Output of a DFT surrogate

Task: estimate the ML-DFT-r2SCAN result for Fe1 Mn3 Pd4 [Cmmm, No. 65].
Answer: plasma energy ħω_p 3.62 eV

Task: estimate the ML-DFT-PBEsol result for Eu1 Sc3 Sm2 [P6_3mc, No. 186].
Answer: modulus of elasticity in shear 21.9 GPa

Task: estimate the ML-DFT-r2SCAN result for Ga3 Ge3 Pt12 Sc4 [P-3m1, No. 164].
Answer: estimated VBM–CBM gap 0.00 eV

Task: estimate the ML-DFT-r2SCAN result for Sr3SnF11 [Fm-3m].
Answer: ΔEf -3.43 eV atom⁻¹

Task: estimate the ML-DFT-HSE06 result for Nb on Th's site in ThCl4 [I41/amd] (remark: further charges may be stable).
Answer: (0/−) level relative to the valence band maximum 2.87 eV

Q: What does ML-r²SCAN+U+rVV10 give for HgMn5FeO12 [C2/m]?
A: The modulus of elasticity in shear is 35.9 GPa.

Task: estimate the ML-DFT-r2SCAN result for a Tm/ZnO(10-10) Schottky junction.
Answer: γ_int -7.10 J/m2

Task: estimate the ML-r²SCAN, quasi-harmonic to first order result for Bi2 Mg7 Sn2 [Cmmm, No. 65].
Answer: direction-averaged linear expansion coefficient αL(300 K) computed with the r2SCAN functional 19.0 ppm/°C